# Output of a DFT surrogate (not calculations)

monoclinic SnAl2Ag8 (space group C2/m, monoclinic) by ML-r2SCAN meta-GGA => interband imaginary permittivity ε″ at 0.75 eV 44.0
orthorhombic Sc7KSi4P4 (space group Cmcm, orthorhombic) by ML-r2SCAN meta-GGA => interband imaginary permittivity ε″ at 0.75 eV 15.3
tetragonal Au3NiZr3Hf2 (space group P4/nmm, tetragonal) by ML-r2SCAN meta-GGA => interband imaginary permittivity ε″ at 0.75 eV 46.5
tetragonal Ga4Mg5La9 (space group P4/mmm, tetragonal) by ML-r2SCAN meta-GGA => interband imaginary permittivity ε″ at 0.75 eV 45.9